Ca(111)/MgTiO3(0001) (ilmenite type) by ML-r²SCAN+rVV10 (remark: this method failed a lab check) → W_sep 2.05 J/m²
Ba3In2Ga4Si3 (space group No. 1) by ML-r²SCAN+rVV10 → enthalpy of formation -0.46 eV atom⁻¹
Cs2LiInAs2 (space group No. 1), Li vacancy defect by ML-r²SCAN+rVV10 with HSE06 band edges (remark: further charges may be stable) → (0/-) charge transition level above the VBM 0.18 eV
Pr5Sn2Te2 (space group No. 64) by ML-DFT-r2SCAN → bulk elastic modulus 56 GPa
RhTe/GaAs(001) contact by ML-DFT-r2SCAN → interfacial energy γ 0.57 J/m²
NbNiSb2 (space group No. 164) by ML-r²SCAN, quasi-harmonic to first order → r²SCAN orientation-averaged coefficient of linear thermal expansion at 300 K 10.8 10⁻⁶/K
Mo(110)/PdSi(111) (MnP type) by ML-r²SCAN+rVV10 (remark: this method failed a lab check) → W_sep 3.98 J/m²
La2Cr2BrClO8 (space group No. 14), (100) slab by ML-r²SCAN+U → valence band maximum below the vacuum level 7.44 eV
Ge3Si13 (space group P1), N on Ge's site, in the growth that favours it most by ML-r²SCAN with HSE06 band edges (remark: further charges may be stable) → formation energy (EF = Eg/2) 3.67 eV
CdIn2Te4 (cadmium indium telluride) (space group No. 82), diffusion of interstitial Cd, ion charge: 2, path: the easiest by ML-r²SCAN+rVV10 on a learned potential's paths → migration energy barrier 0.79 eV
Fr2Sc3Tc2Ru3O20 (space group No. 14) by ML-r²SCAN and HSE06 → ε(0) 17.9
Ru5W2Ge (space group No. 129), (114) slab by ML-DFT-r2SCAN → surface formation energy 2.44 J/m²